A fitted model's guesses for real and hypothetical materials

ML-r2SCAN run on amorphous SiO2/HfO2 with an oxide layer of Te, at 10.9×10¹⁴ cations/cm² (remark: a learned potential made the glass; this method failed a lab check; the HfO2 is largely crystalline) finished: threshold voltage shift ΔVth = -0.913 V
ML-r2SCAN run on SiO2/HfO2 (amorphous, oxide dipole layer with Na/Nb = 50/50) (remark: a learned potential made the glass; this method failed a lab check; the HfO2 is largely crystalline) finished: threshold voltage shift ΔVth = -1.029 V